Surrogate-model predictions for materials that may not exist (not simulated directly).

formula, space group, system, theory, remark, result
HgMnSbCl6, "P312, No. 149", -, ML-hybrid DFT (HSE06), -, estimated VBM–CBM gap 2.31 eV
GeSbTe glass (atomic ratio Ge:Sb:Te = 15:31:54), -, -, ML-DFT (r2SCAN), a learned potential made the glass, dielectric constant κ (static) 41.8
"P–Y–O glass (17.5 at.% P, 15.5 at.% Y and 67 at.% O)", -, -, ML-r2SCAN with HSE06's shift, a learned potential made the glass; this method failed a lab check, estimated band gap energy by the Tauc method 6.82 eV
cadmium germanium phosphide, "I-42d, No. 122", evaluated at temperature T = 300 K, ML-DFT (r2SCAN), -, κ_L (isotopically pure) 14.8 W m⁻¹ K⁻¹